Surrogate-model predictions for real and hypothetical materials (not first-principles results)

Ca₇O₁₄SrV₆ (#148) by ML-r2SCAN+U => zero-point energy correction 58.8 meV/atom
NiTeTi (#65) by ML-DFT-r2SCAN => zero-point energy correction 31.1 meV/atom
AsBa₄NbO₁₉Pd₆ (#14) by ML-DFT-r2SCAN => zero-point energy correction 63.6 meV/atom
Ca₃O₇ReTi (#69) by ML-r2SCAN+U => zero-point energy correction 61.3 meV/atom
SrPbSeO6 (P312) by ML-r2SCAN+U => zero-point energy correction 67.0 meV/atom
Nb2O5 (Pmmn) by ML-DFT-r2SCAN => zero-point energy correction 71.0 meV/atom
SSe₃Si (#148) by ML-r2SCAN+rVV10 => zero-point energy correction 38.4 meV/atom
Al₂Ca₁₂Pb₃Se₁₅Te₂ (#99) by ML-r2SCAN+rVV10 => zero-point energy correction 26.5 meV/atom